Machine-learning estimates, not calculations

According to ML-estimated HSE06 hybrid DFT, a complex of interstitial Cl and interstitial vanadium in c-Si (remark: shallow levels aren't counted) has a transition level above valence band (+2/+1) of 0.43 eV.
According to ML-estimated HSE06 hybrid DFT, a complex of Na substituting for Hf and S substituting for O in orthorhombic HfO2 (Pca21, no. 29) (remark: shallow levels aren't counted) has a transition level above valence band (+1/-1) of 2.35 eV.
According to estimated HSE06 hybrid DFT, a complex of F substituting for Ge and Se substituting for Si in zincblende Si0.5Ge0.5 (long-range-ordered alloy) (remark: shallow levels aren't counted) has a transition level above valence band (0/-1) of 0.94 eV.
According to estimated HSE06 hybrid DFT, a complex of Cl substituting for O and W substituting for Ga in β-Ga2O3 (C2/m, no. 12) (remark: shallow levels aren't counted) has a transition level above valence band (+4/+3) of 1.45 eV.
According to ML-HSE06 hybrid DFT, a complex of Cl substituting for O and Se substituting for O in rhombohedral AlLaO3 (remark: shallow levels aren't counted) has a transition level above valence band (+5/+3) of 0.54 eV.
According to surrogate HSE06 hybrid DFT, a complex of Cl substituting for O and interstitial Be in alpha-Al2O3 (remark: shallow levels aren't counted) has a transition level above valence band (+1/-1) of 7.61 eV.
At the ML-estimated HSE06 hybrid DFT level, a complex of P substituting for Si and Y substituting for Si in α-quartz SiO2 (P3221, no. 154) (remark: shallow levels aren't counted) shows a transition level above valence band (+2/+1) of 0.13 eV.
According to ML-estimated HSE06 hybrid DFT, a complex of S substituting for O and interstitial Cr in wurtzite ZnO (P63mc, no. 186) (remark: shallow levels aren't counted) has a transition level above valence band (+3/+2) of 0.58 eV.
At the ML-predicted HSE06 hybrid DFT level, a complex of an Al antisite on the As site and B substituting for Al in cubic AlAs (remark: shallow levels aren't counted) shows a transition level above valence band (+2/+1) of 0.04 eV.
At the surrogate HSE06 hybrid DFT level, a complex of Mo substituting for Ga and Si substituting for Ga in zincblende GaAs (remark: shallow levels aren't counted) shows a transition level above valence band (+1/0) of 0.89 eV.
At the ML-predicted HSE06 hybrid DFT level, a complex of Cl substituting for Se and Zr substituting for Zn in sphalerite ZnSe (remark: shallow levels aren't counted) shows a transition level above valence band (+2/+1) of 1.28 eV.
At the estimated HSE06 hybrid DFT level, a complex of Sn substituting for Zn and Ta substituting for In in monoclinic ZnGaInO4 (P2/m, no. 10) (long-range-ordered alloy) (remark: shallow levels aren't counted) shows a transition level above valence band (+4/+3) of 2.56 eV.
At the surrogate HSE06 hybrid DFT level, a complex of Li substituting for In and Mg substituting for In in zincblende InP (remark: shallow levels aren't counted) shows a transition level above valence band (0/-1) of 0.16 eV.
At the ML-estimated HSE06 hybrid DFT level, a complex of Al substituting for C and interstitial N in 4H-SiC (remark: shallow levels aren't counted) shows a transition level above valence band (+2/+1) of 0.98 eV.
At the ML-estimated HSE06 hybrid DFT level, a complex of Ca substituting for In and Fe substituting for In in bixbyite In2O3 (Ia-3, no. 206) (remark: shallow levels aren't counted) shows a transition level above valence band (0/-1) of 1.12 eV.
According to estimated HSE06 hybrid DFT, a complex of Cl substituting for O and Mo substituting for Be in alpha-BeO (remark: shallow levels aren't counted) has a transition level above valence band (+3/+2) of 3.13 eV.
According to ML-predicted HSE06 hybrid DFT, a complex of interstitial Mn and interstitial O in cubic diamond (C) (remark: shallow levels aren't counted) has a transition level above valence band (+1/0) of 2.94 eV.
According to surrogate HSE06 hybrid DFT, Al on Mo's site next to Nb on Mo's site in 2H-MoS2 (P63/mmc) (remark: shallow levels aren't counted) has a transition level above valence band (-1/-2) of 0.35 eV.
According to surrogate HSE06 hybrid DFT, a complex of Mn substituting for Ti and Sc substituting for Ti in anatase (TiO2) (remark: shallow levels aren't counted) has a transition level above valence band (0/-1) of 1.39 eV.
At the ML-HSE06 hybrid DFT level, interstitial Li next to interstitial Na in CaF2 (Fm-3m) (remark: shallow levels aren't counted) shows a transition level above valence band (+2/0) of 8.26 eV.
At the ML-predicted HSE06 hybrid DFT level, a complex of C substituting for As and Ni substituting for B in cubic BAs (remark: shallow levels aren't counted) shows a transition level above valence band (0/-1) of 0.77 eV.
At the ML-HSE06 hybrid DFT level, a complex of Al substituting for Zr and K substituting for Hf in monoclinic ordered Hf0.5Zr0.5O2 (Pc, no. 7) (long-range-ordered alloy) (remark: shallow levels aren't counted) shows a transition level above valence band (0/-1) of 1.3 eV.
At the ML-estimated HSE06 hybrid DFT level, a complex of C substituting for O and C substituting for Zr in m-ZrO2 (remark: shallow levels aren't counted) shows a transition level above valence band (+4/+2) of 2.72 eV.
At the ML-estimated HSE06 hybrid DFT level, Sn on Al's site next to a vacancy of N in wurtzite AlN (P63mc) (remark: shallow levels aren't counted) shows a transition level above valence band (-2/-3) of 5.38 eV.
At the estimated HSE06 hybrid DFT level, a complex of B substituting for Ge and interstitial Co in argutite (GeO2) (remark: shallow levels aren't counted) shows a transition level above valence band (+2/+1) of 0.89 eV.
At the surrogate HSE06 hybrid DFT level, a complex of interstitial Cr and interstitial Li in beta-Si3N4 (remark: shallow levels aren't counted) shows a transition level above valence band (+3/+2) of 0.72 eV.
At the ML-HSE06 hybrid DFT level, Na on Ga's site next to interstitial C in wurtzite GaN (P63mc) (remark: shallow levels aren't counted) shows a transition level above valence band (0/-1) of 2.43 eV.